* Al9Nb4Tb6Zn2 (P31m): ML-r2SCAN compression modulus 94 GPa
* CsMg3P3Zn (Pmm2): ML-r2SCAN compression modulus 40.1 GPa
* SbSc5Si2 (I4/mcm): ML-r2SCAN+rVV10 compression modulus 85 GPa
* Bi12Ni5PdRh3Si (R-3m): ML-r2SCAN compression modulus 90 GPa